Task: estimate the ML-r2SCAN result for a neutral missing Ti atom in orthorhombic TiNi8Te12Ir4 [Cmcm] (under titanium-rich conditions).
Answer: defect formation energy 2.50 eV